Surrogate-model predictions

surrogate HSE run on zinc-blende SiGe in F-43m, cubic, nearest-neighbor B_Si–Ni_i pair, ordered arrangement of the alloy atoms finished: binding energy E_b (isolated defects minus complex) for neutral pair from neutral constituents = 0.63 eV
ML-predicted HSE run on C in Fd-3m, Sn on C's site next to Te on C's site finished: binding energy E_b (isolated defects minus complex) for neutral pair from neutral constituents = -1.21 eV
estimated HSE run on hafnium zirconate (HfZrO4) in Pc, monoclinic, nearest-neighbor La_Hf–Vac_Zr pair, ordered arrangement of the alloy atoms finished: binding energy E_b (isolated defects minus complex) for neutral pair from neutral constituents = 1.34 eV
estimated HSE run on wurtzite AlN in P63mc, interstitial Co next to interstitial Co finished: binding energy E_b (isolated defects minus complex) for neutral pair from neutral constituents = 0.88 eV
estimated HSE run on monoclinic hafnium(IV) oxide in P2_1/c, monoclinic, nearest-neighbor Ag_Hf–F_O pair (remark: shallow levels aren't counted) finished: (-/0) thermodynamic transition level below the conduction band edge = 4.23 eV
ML-estimated HSE run on diamond cubic Si in Fd-3m, N on Si's site next to interstitial Mn finished: binding energy E_b (isolated defects minus complex) for N_Si (q = 0) + Mn_i (q = +1) -> (N_Si-Mn_i) (q = +1) = 1.86 eV
estimated HSE run on monoclinic zirconium(IV) oxide, nearest-neighbor Ba_Zr–Cl_O pair finished: binding energy E_b (isolated defects minus complex) for Fermi level at the host's own trapped hole's level = 0.6 eV
surrogate HSE run on 3C-carborundum, Vac_C-mediated Nb_C diffusion, neutral finished: migration barrier = 5.55 eV
ML-estimated HSE run on tetragonal SrTiO3 in I4/mcm, Na on Sr's site next to interstitial N finished: binding energy E_b (isolated defects minus complex) for Na_Sr (q = -1) + N_i (q = +2) -> (Na_Sr-N_i) (q = +1) = 0.4 eV
estimated HSE run on Si2N2O in Cmc21, Al on Si's site next to I on O's site finished: binding energy E_b (isolated defects minus complex) for Fermi level at the valence band maximum = 2.1 eV
ML-predicted HSE run on wurtzite gallium mononitride in P6_3mc, hexagonal, nearest-neighbor In_Ga–Sr_Ga pair finished: binding energy E_b (isolated defects minus complex) for Fermi level at the valence band maximum = 0.01 eV
ML-predicted HSE run on zinc-blende gallium monoarsenide, nearest-neighbor Ta_Ga–Te_As pair (remark: shallow levels aren't counted) finished: (2+/3+) thermodynamic transition level below the conduction band edge = 1.22 eV
ML-predicted HSE run on sphalerite-type cadmium(II) telluride, nearest-neighbor Ag_Cd–Ge_Cd pair finished: binding energy E_b (isolated defects minus complex) for Ag_Cd (q = -1) + Ge_Cd (q = 0) -> (Ag_Cd-Ge_Cd) (q = -1) = 0.11 eV
ML-estimated HSE run on β-Ga2O3 in C2/m, B on Ga's site next to interstitial O finished: binding energy E_b (isolated defects minus complex) for B_Ga (q = +1) + O_i (q = +1) -> (B_Ga-O_i) (q = +2) = 0.94 eV
ML-r²SCAN run on orthorhombic yttrium(III) fluoride, W diffusing interstitially, +3 charge state finished: migration barrier = 2.03 eV
estimated HSE run on sphalerite zinc telluride, nearest-neighbor Mg_Zn–Re_Zn pair finished: binding energy E_b (isolated defects minus complex) for Fermi level in the middle of the gap = 0.12 eV
surrogate HSE run on zinc-blende GaP in F-43m, F on P's site next to N on P's site finished: binding energy E_b (isolated defects minus complex) for F_P (q = 0) + N_P (q = 0) -> (F_P-N_P) (q = 0) = 0.43 eV
ML-HSE run on wurtzite zinc monoxide, nearest-neighbor P_O–Se_O pair finished: binding energy E_b (isolated defects minus complex) for neutral pair from neutral constituents = 0.39 eV
ML-predicted HSE run on hafnium(IV) silicate (HfSiO4) in I4_1/amd, tetragonal, nearest-neighbor Sc_Hf–Se_O pair (remark: shallow levels aren't counted) finished: (+/3+) thermodynamic transition level above the valence band edge = 0.96 eV
ML-estimated r²SCAN run on zinc-blende ZnSe, Be diffusing interstitially, +2 charge state finished: migration barrier = 0.6 eV
surrogate HSE run on alpha-quartz silicon(IV) oxide in P3_221, trigonal, nearest-neighbor Te_O–Vac_O pair (remark: shallow levels aren't counted) finished: (-/0) thermodynamic transition level above the valence band edge = 7.16 eV
ML-estimated HSE run on zinc-blende indium monophosphide, nearest-neighbor Ga_P–Cl_i pair finished: binding energy E_b (isolated defects minus complex) for neutral pair from neutral constituents = 1.12 eV
ML-HSE run on alpha-quartz GeO2 in P3121, S on O's site next to Sr on Ge's site finished: binding energy E_b (isolated defects minus complex) for S_O (q = +2) + Sr_Ge (q = 0) -> (S_O-Sr_Ge) (q = +2) = 4.51 eV
surrogate HSE run on tetragonal tin(II) oxide, Vac_O-mediated I_O diffusion, +1 charge state finished: migration barrier = 2.39 eV